Estimates, from a fitted model

# ML-estimated formation enthalpy [eV/atom]; ML-estimated volume per atom [Å³/atom]
Sb3Hg2: 0.00 27.7
Cs2NaCeF6: -3.58 19.42
NdCCo: -0.36 16.28
Nb2O3: -2.56 12.10
P3Ru: -0.58 15.21
Zn2N6: 0.43 14.23
ZnTm2MgO5: -3.27 11.89
MoPb2S5: -0.53 24.5